Calculated results with some random noise added

4H-SiC, substitutional magnesium impurity at the silicon site adjacent to interstitial carbon
functional: approximate DFT-HSE06
remark: Mg_Si–C_i can rearrange into a lower defect
transition level above valence band (-1/-2): 2.73 eV

m-HfO2, substitutional fluorine impurity at the oxygen site adjacent to a substitutional niobium impurity at the hafnium site
functional: approximate DFT-HSE06
transition level above valence band (+2/+1): 2.85 eV

monoclinic ZrO2 (P2_1/c, No. 14), substitutional nitrogen impurity at the oxygen site adjacent to a missing oxygen atom
functional: approximate DFT-HSE06
remark: the host may rearrange around N_O–v_O(+7); N_O–v_O(+7) may not be converged; N_O–v_O(+6) may not be converged
transition level above valence band (+7/+6): 1.38 eV

alpha-Al2O3, substitutional titanium impurity at the aluminum site adjacent to a hydrogen interstitial defect
functional: approximate DFT-HSE06
transition level above valence band (+2/+1): 3.86 eV